Machine-learning estimates for known or invented materials (not first-principles results)

Ca₆Ag₅Ge in Cmmm, (221)-oriented surface | an ML model of the study of adsorption in HSE06+D4 (starting from r²SCAN's structures) | adsorption energy of OH by HSE06+D4: -2.2 eV
Gd2Ni2O5 in P21, Gd migration by the vacancy mechanism, charge: 3, path: the easiest | ML-HSE06 on a learned potential's paths | migration barrier: 2.4 eV
NaAl5ON5H in C2/m | ML-r2SCAN | formation energy: -1.6 eV per atom
Sr₄GdTi₁₁O₁₆ in P1 | ML-r2SCAN | formation energy: -2.8 eV per atom
amorphous TaSeS (atomic ratio Ta:Se:S = 19:44:37) | ML-r²SCAN with HSE06's shift (remark: a learned potential made the glass; this method failed a lab check) | predicted Tauc gap: 1.6 eV
Mg3MnSe4 in P2/c | ML-r2SCAN | predicted band gap: 2.1 eV
Sr₂Mg₅Ge₄O₁₅ in Pbca, Mg/Ge site exchange, charge: 0 | ML-r2SCAN | energy to exchange two nearby atoms: 2.4 eV
CaZrO₃/Ba₀.₅Pb₀.₅ZrO₃ (substrate: SrHfO₃(001)) | an ML model of a dielectric-dependent hybrid + SOC (remark: this method failed a lab check) | hole barrier from the first layer into the second: -1.0 eV